{"compound": "P6/mmm VB2(10-11) on P4/nmm BiOF(001)", "method": "ML-r²SCAN+rVV10", "remark": "this method failed a lab check", "work of interfacial separation [J m-2]": 0.61}